Machine-learning estimates for materials that may not exist (not first-principles results).

[ML-DFT-r2SCAN] Au7Ga17Ti6 [Fm-3m]: Young's modulus (Y) = 97 GPa